C13H16FNO in P63mc; ML-r2SCAN with spin–orbit coupling; spin splitting of the valence band 0.00 meV
MgPa2O6 in P42/mnm; ML-r2SCAN with spin–orbit coupling; spin splitting of the valence band 0.00 meV
Rb2Ag2ThSe4 in C2/m, no. 12; ML-r2SCAN with spin–orbit coupling; spin splitting of the valence band 0.00 meV
C13H9ClCu2N4 in P-1; ML-r2SCAN with spin–orbit coupling; spin splitting of the valence band 0.01 meV
Mg2SnSbAs in P21/m; ML-r2SCAN with spin–orbit coupling; spin splitting of the valence band 0.00 meV
Ca2SnGeTe5 in P1; ML-r2SCAN with spin–orbit coupling; spin splitting of the valence band 73.11 meV
HfSnH12C7SO in P-1, no. 2; ML-r2SCAN with spin–orbit coupling; spin splitting of the valence band 0.00 meV
NiGaCl2 in P2/m, no. 10; ML-r2SCAN with spin–orbit coupling; spin splitting of the valence band 0.00 meV
LiAg5H6 in C2/m, no. 12; ML-r2SCAN with spin–orbit coupling; spin splitting of the valence band 0.00 meV
La3Bi5O8I4Cl4 in Cmm2, no. 35; ML-r2SCAN with spin–orbit coupling; spin splitting of the valence band 5.83 meV
SrMgTi2Ge2O10 in P2_1, no. 4; ML-r2SCAN with spin–orbit coupling; spin splitting of the valence band 0.03 meV
SrLaAuSe3 in Cmcm; ML-r2SCAN with spin–orbit coupling; spin splitting of the valence band 0.00 meV
Fr2PdI4Cl2 in C2/m, no. 12; ML-r2SCAN with spin–orbit coupling; spin splitting of the valence band 0.00 meV
Ca2MnAlGa3S9 in Cmc21; ML-r2SCAN with spin–orbit coupling; spin splitting of the valence band 0.18 meV
Na4CrO2N2 in P-1, no. 2; ML-r2SCAN with spin–orbit coupling; spin splitting of the valence band 0.00 meV
RbBaScCl6 in P-31c; ML-r2SCAN with spin–orbit coupling; spin splitting of the valence band 0.00 meV